Approximate values from a learned model for known or invented materials (not simulated directly)

At the ML-DFT (r2SCAN) level, Zn2HfNb4 (space group Cmmm, orthorhombic) shows a bare plasma frequency ω_pl of 4.7 eV.

According to ML-r²SCAN+rVV10, KLaGe10S19 (space group Cm, monoclinic) has an incompressibility of 21 GPa.

According to ML-r²SCAN+rVV10, BaCl2 (001)/rhombohedral Al2O3 (0001) (remark: this method failed a lab check) has an interfacial work of separation of 1.1 J/m^2.

According to ML-DFT (r2SCAN), dithallium triselenide (Tl2Se3) (space group Cmc21, orthorhombic) has an E_form of -0.3 eV per atom.

At the ML-r²SCAN+U and HSE06 level, Ba6Ni7F26 (space group Immm, orthorhombic) shows an electronic part of the relative permittivity (ε_el) of 2.4.

At the ML-r²SCAN+rVV10 level, Ba7InS6Cl5 (space group P-1) shows an electron band mass of 0.9 m_e.

At the ML-r²SCAN with HSE06 band edges level, a native O interstitial in Y2Pd2O5 (space group P42/m, tetragonal) (growth conditions giving the lowest defect formation energy) (remark: further charges may be stable) shows a ΔH_f (E_F = E_VBM + E_g/2) of 1.8 eV.

At the ML-DFT (r2SCAN) level, Zr3Ir on GaSb (110) shows an energy per unit interface area of -0.1 J/m^2.

According to ML-r²SCAN+rVV10, Rb2HfSI4 (space group P4/mmm) has an electron band mass of 0.9 m_e.

At the ML-DFT (r2SCAN) level, ZnAl3SiN5 (space group P2221, orthorhombic) shows an effective mass of holes of 1.9 m_e.

At the ML-DFT (r2SCAN) level, the (100) surface of PrPt2Si (space group Pnma, orthorhombic) shows a work function φ of 2.6 eV.

At the ML-r²SCAN+rVV10 with HSE06 band edges level, ZnSe (110) with a ZrTe (10-10) overlayer (remark: this method failed a lab check) shows a barrier height Φ_Bn of 1.0 eV.